## Cd(0001)/orthorhombic perovskite-type NaTaO3(001) interface
ML-r2SCAN+rVV10 with HSE06 band edges results
φBn: 0.11 eV

## Ir(001)/scheelite-type SrMoO4(001) interface
ML-r2SCAN+rVV10 with HSE06 band edges results
φBn: 1.40 eV

## K(110)/trigonal boria-type B2O3(01−11) interface
ML-r2SCAN+rVV10 with HSE06 band edges results
φBn: 1.36 eV

## Sc(0001) on Hf-ended SrHfO3(010) (orthorhombic perovskite structure)
ML-r2SCAN+rVV10 with HSE06 band edges results
φBn: 1.13 eV

## CuPd(110)/rock salt-type LiF(001) interface
ML-r2SCAN+rVV10 with HSE06 band edges results
φBn: 6.39 eV

## Re(0001) on Si2N2O(110) (sinoite structure)
ML-r2SCAN+rVV10 with HSE06 band edges results
φBn: 4.09 eV

## Tl(0001)/spinel-type ZnAl2O4(001) interface
ML-r2SCAN+rVV10 with HSE06 band edges results
φBn: 2.06 eV

## Sn(100)/zircon-type HfSiO4(101) interface
ML-r2SCAN+rVV10 with HSE06 band edges results
φBn: 3.54 eV

## Bi(0001) on In2O3(01−12) (corundum structure)
ML-r2SCAN+rVV10 with HSE06 band edges results
φBn: 0.05 eV

## Ru(0001)/rock salt-type NaF(110) interface
ML-r2SCAN+rVV10 with HSE06 band edges results
φBn: 3.56 eV

## Cu3Au(111)/scheelite-type CaMoO4(001) interface
ML-r2SCAN+rVV10 with HSE06 band edges results
φBn: 0.68 eV

## Nb(110)/Ca-terminated orthorhombic perovskite-type CaSnO3(010) interface
ML-r2SCAN+rVV10 with HSE06 band edges results
φBn: -0.04 eV

## CuAu(101) on CeO2(111) (fluorite structure)
ML-r2SCAN+rVV10 with HSE06 band edges results
φBn: 0.86 eV

## Mo(110)/ZrO2(101) (tetragonal zirconia type) interface
ML-r2SCAN+rVV10 with HSE06 band edges results
φBn: 1.53 eV

## Na(110)/scheelite-type CaWO4(001) interface
ML-r2SCAN+rVV10 with HSE06 band edges results
φBn: 0.43 eV

## Co(0001)/zircon-type YVO4(100) interface
ML-r2SCAN+rVV10 with HSE06 band edges results
φBn: 0.44 eV

## Na(110)/In2O3(01−12) (corundum type) interface
ML-r2SCAN+rVV10 with HSE06 band edges results
φBn: -0.60 eV

## Pt3Sn(111) on HfO2(−111) (baddeleyite structure)
ML-r2SCAN+rVV10 with HSE06 band edges results
φBn: 2.50 eV

## Ni(001)/thortveitite-type Y2Si2O7(111) interface
ML-r2SCAN+rVV10 with HSE06 band edges results
φBn: 2.42 eV

## V(110) on CuAlO2(01−12) (delafossite structure)
ML-r2SCAN+rVV10 with HSE06 band edges results
φBn: 1.74 eV

## W(110)/spinel-type MgAl2O4(001) interface
ML-r2SCAN+rVV10 with HSE06 band edges results
φBn: 3.08 eV

## Ag(001)/rock salt-type NaCl(001) interface
ML-r2SCAN+rVV10 with HSE06 band edges results
φBn: 2.63 eV

## TiAl(101)/B-type pentoxide-type Ta2O5(100) interface
ML-r2SCAN+rVV10 with HSE06 band edges results
φBn: 0.71 eV

## Au(001)/Ca-terminated orthorhombic perovskite-type CaTiO3(010) interface
ML-r2SCAN+rVV10 with HSE06 band edges results
φBn: 1.90 eV

## Ru(0001) on CaMoO4(112) (scheelite structure)
ML-r2SCAN+rVV10 with HSE06 band edges results
φBn: 0.81 eV

## Pb(111)/TiO2-terminated cubic perovskite-type SrTiO3(001) interface
ML-r2SCAN+rVV10 with HSE06 band edges results
φBn: 0.28 eV

## Fe(110)/fluorite-type BaF2(110) interface
ML-r2SCAN+rVV10 with HSE06 band edges results
φBn: 2.97 eV

## Ni(111)/rock salt-type NaF(001) interface
ML-r2SCAN+rVV10 with HSE06 band edges results
φBn: 4.02 eV

## Cd(0001)/matlockite-type LaOCl(001) interface
ML-r2SCAN+rVV10 with HSE06 band edges results
φBn: 1.41 eV

## Pt(111)/thortveitite-type Y2Si2O7(110) interface
ML-r2SCAN+rVV10 with HSE06 band edges results
φBn: 3.32 eV

## Ta(110)/rhombohedral perovskite-type LaAlO3(10−10) interface
ML-r2SCAN+rVV10 with HSE06 band edges results
φBn: 1.38 eV

## Pt(111) on ScN(001) (rock salt structure)
ML-r2SCAN+rVV10 with HSE06 band edges results
φBn: 0.15 eV